compound; space group; method; result
PbSc2S4; Cmcm; ML-r²SCAN; volume 22 Å³/atom
erbium monoantimonide; P-1; ML-r²SCAN+rVV10; unscreened plasma energy of free electrons 2.2 eV